Surrogate-model predictions

ML-HSE06 run on diamond cubic Si (space group Fd-3m, #227), germanium–palladium complex (Ge_Si–Pd_Si) finished: binding energy of the complex (Fermi energy at mid-gap, energy released on pairing) = 0.1 eV
ML-HSE06 run on zircon-type HfO4Si, carbon–germanium complex (C_Hf–Ge_Si) finished: binding energy of the complex (Fermi energy at the conduction band edge, energy released on pairing) = -0.54 eV
estimated HSE06 run on bixbyite O3Sc2, sulfur–nitrogen complex (S_O–N_i) finished: binding energy of the complex (neutral defects, energy released on pairing) = 0.54 eV
surrogate HSE06 run on 4H-CSi, germanium–chromium complex (Ge_C–Cr_i) finished: binding energy of the complex ((Ge_C–Cr_i)[+] formed from Ge_C[0] + Cr_i[+], energy released on pairing) = 0.29 eV